These calculated values have been blurred a little, so none is exact

| Crystal | Symmetry | System | Method | Remark | Result |
|---|---|---|---|---|---|
| 4H-silicon carbide | - | Ti–vacancy complex (Ti_Si–V_Si) | approximate HSE | Ti_Si–v_Si can rearrange into a lower defect; v_Si can rearrange into a lower defect | binding energy of the complex (Ti_Si⁰ + V_Si⁻³ -> (Ti_Si-V_Si)⁻³, positive = bound) 0.59 eV |
| HfZrO4 | Pc | C on O's site next to Y on Zr's site, an ordered alloy | approximate HSE | - | (+2/+1) thermodynamic transition level above the valence band edge 3.08 eV |
| polar orthorhombic hafnium oxide | - | Ni diffusing interstitially, neutral | approximate HSE | - | ΔEm ([0 0 1] direction) 1.19 eV |
| diamond-cubic germanium | - | C–N complex (C_Ge–N_Ge) | approximate HSE | - | binding energy of the complex (C_Ge⁰ + N_Ge⁻¹ + 2 e⁻ -> (C_Ge-N_Ge)⁻³, positive = bound) 0.95 eV |